A fitted model's guesses for materials that may not exist

With ML-r2SCAN meta-GGA, we obtain for the (10-13) surface of ScCo2P2 (P-3m1) a vacuum work function of 4.25 eV.
With ML-r2SCAN meta-GGA, we obtain for paired Rh-on-Sr and Sr-on-Rh antisites in Sr2RhSe4 (I4_1/acd) (charge: 0) a site-exchange energy for two neighboring atoms of 2.99 eV.
With ML-r2SCAN+rVV10, we obtain for glassy S-Si-Ge-Te (12 at.% Si, 9 at.% Ge and 7 at.% Te, balance S) (remark: a learned potential made the glass) a formation energy E_f of -0.26 eV per atom.
Calculations on CuZn(110) in contact with LiCl(110) with ML-r2SCAN+rVV10 with HSE06 band edges yield an electron barrier height of 4.11 eV.
With ML-r2SCANh, we obtain for Cd8HfTi7O24 (R3) an E_form of -2.57 eV per atom.
Calculations on B on O's site in CuRhO2 (R-3m) with ML-DD-RSH-CAM (remark: further charges may be stable) yield an acceptor ionization energy (0/-) of 1.33 eV.
With ML-HSE06 hybrid DFT, we obtain for the (001) surface plane of Cs8As2Te (Immm) (from the bulk band edges) a VBM depth below vacuum of 1.86 eV.
Calculations on Ni4Al (I4/m) with ML-r2SCAN+rVV10 yield an incompressibility of 210 GPa.
Calculations on CuPt2O4 (I4_1/a) with ML-r2SCAN+U yield an incompressibility of 183 GPa.
Calculations on a hexagonal MoTe2(0001)/MgV2O6(10-1) stack with ML-r2SCAN+rVV10 (remark: this method failed a lab check) yield an interfacial work of separation of 0.28 J/m2.
With ML-r2SCAN with HSE06 band edges, we obtain for ScNi5 on Ge(111) (remark: this method failed a lab check) an electron barrier height of 0.50 eV.
Calculations on ZrSi2O (Cmmm) with ML-r2SCAN+rVV10 yield an incompressibility of 134 GPa.
Calculations on the (11-20) surface of BeHf(SO4)3 (R3c) (from the bulk band edges) with ML-HSE06 hybrid DFT yield a VBM depth below vacuum of 11.11 eV.
With ML-r2SCAN meta-GGA, we obtain for the (112) surface plane of AuGa7O12 (P-1) a surface energy γ of 1.04 J/m2.
Calculations on the HfSiO4(101)/Si(100) interface with ML-r2SCAN+rVV10 with HSE06 band edges yield a band offset VBM(HfSiO4) − VBM(Si) of -3.81 eV.
Calculations on CsCoF3 (C2/m) (temp. 300 K) with ML-r2SCAN+U yield a phonon thermal conductivity of the isotopically pure crystal of 1.80 W/m·K.